Estimated by a model fitted to DFT

the monoclinic Pd5B2(100)/cubic LuPd(111) interface was studied in ML-predicted r²SCAN+rVV10, where its W_sep equals 3.81 J/m². Within ML-predicted r²SCAN+rVV10, the cubic SrHg(111)/rhombohedral La4Ti3O12(01-12) interface (remark: this method failed a lab check: work of separation) is found to have a W_sep of 1.61 J/m². Within ML-predicted r²SCAN+rVV10, P-4m2 HgCdTe2(001) [zincblende (100)] on Fm-3m MgO(100) is found to have a W_sep of 0.33 J/m². Within ML-predicted r²SCAN+rVV10, Cmcm BaPd(111) on Fm-3m Pb(111) is found to have a W_sep of 1.23 J/m². the cubic Cu(110)/tetragonal Ga2Te5(121) interface was studied in ML-predicted r²SCAN+rVV10 (remark: this method failed a lab check: work of separation), where its W_sep equals 1.6 J/m². the hexagonal Ru7B3(11-20)/cubic Th(111) interface was studied in ML-predicted r²SCAN+rVV10, where its W_sep equals 4.68 J/m². Within ML-predicted r²SCAN+rVV10, the cubic Sr3SnO(100)/tetragonal ZrH2(112) interface is found to have a W_sep of 1.91 J/m². Fd-3m Bi2Ir2O7(110) on P63/mcm Ti5Si3(10-10) was studied in ML-predicted r²SCAN+rVV10, where its W_sep equals 5.39 J/m².